Output of a DFT surrogate for possibly hypothetical materials

ML-DFT (r2SCAN) gives La3Au on amorphous HfSiO4 with 7 O/nm² between them (remark: a learned potential made the glass) an unrelaxed Wad of 2.66 J/m2.
ML-r2SCAN with HSE06 band edges gives the selenium vacancy in CdCu2SiSe2S2 in C2 (remark: further charges may be stable) a (−/0) charge transition level above the VBM of 1.65 eV.